Neural-network predictions for real and hypothetical materials (not simulated directly)

Calculations on tetragonal Ca1 Na2 Pt2 (space group I4/mmm) with ML-r2SCAN meta-GGA yield an enthalpy of formation of -0.39 eV per atom.
Calculations on CdTi3N2 (space group R-3m) with ML-r2SCAN meta-GGA yield an enthalpy of formation of -1.37 eV per atom.